Surrogate-model predictions

ML-HSE06 run on 4H-silicon carbide, complex formed by selenium replacing carbon and vanadium replacing silicon (remark: shallow levels aren't counted) finished: (2+/+) defect level below the bottom of the conduction band = 2.18 eV
ML-predicted HSE06 run on diamond cubic Si [Fd-3m], interstitial Si next to interstitial vanadium (V, which isn't a vacancy) finished: E_b for neutral pair from neutral constituents (positive if bound) = 2.46 eV
ML-estimated HSE06 run on HfO2 [Pca21], Ca on Hf's site next to interstitial H (remark: shallow levels aren't counted) finished: (2+/+) defect level above the top of the valence band = 0.5 eV
ML-predicted HSE06 run on cassiterite (stannic oxide), Ga_Sn-Si_Sn complex (remark: shallow levels aren't counted) finished: (+/0) defect level above the top of the valence band = 0.53 eV
surrogate HSE06 run on periclase (magnesia), C_O-Ge_Mg complex finished: E_b for neutral pair from neutral constituents (positive if bound) = 4.81 eV
ML-estimated HSE06 run on corundum (aluminium oxide), Si_Al-N_i complex finished: E_b for (Si_Al–N_i)^4+ formed from Si_Al^+ + N_i^3+ (positive if bound) = -0.84 eV
ML-estimated HSE06 run on monoclinic zirconium oxide [P21/c], In_Zr-F_i complex (remark: shallow levels aren't counted) finished: (0/2-) defect level above the top of the valence band = 1.69 eV
ML-predicted HSE06 run on tetragonal SrTiO3 [I4/mcm], Fe on Ti's site next to Sc on Ti's site finished: E_b for neutral pair from neutral constituents (positive if bound) = 0.58 eV